Values estimated by a neural network for known or invented materials (not calculations):

ZrRuO4 (P-1, triclinic)
functional: ML-r²SCAN
remark: without LO-TO splitting
maximum zone-center phonon frequency (no LO-TO splitting): 744 1/cm

Sr4P2O (P-6, hexagonal)
functional: ML-HSE06
estimated band gap: 2.01 eV

CaGe2Pd9 (R-3m, rhombohedral), (01-12) facet
functional: an ML model of the study of adsorption in HSE06+D4 (starting from r²SCAN's structures)
adsorption energy E_ads of HCOO calculated using HSE06 with the D4 dispersion correction: -2.28 eV

Pd3B/O-terminated diamond (100) Schottky contact
functional: ML-r²SCAN
energy per unit interface area: -0.81 J/m2